Learned estimates of DFT results (not calculations):

We ran ML-r2SCAN on a neutral vacancy on the C sublattice in MoWC [Pca21, no. 29] (C-rich) and found that its formation energy is 0.81 eV.

When a neutral vacancy on the Rb sublattice in RbZn4B3S9 [P2/c, no. 13] (Rb-rich) is calculated with ML-r2SCAN, the formation energy is 4.14 eV.